Machine-learning estimates, not calculations

Pm-3n Mo3Si(111) on R-3m KNdS2(0001) was studied in ML-r2SCAN+rVV10 (remark: this method failed a lab check: work of separation), where its work of separation W_sep equals 0.61 J/m2. hexagonal InN(10-10) with an orthorhombic PdSe2(001) overlayer was studied in ML-r2SCAN+rVV10, where its work of separation W_sep equals 0.77 J/m2.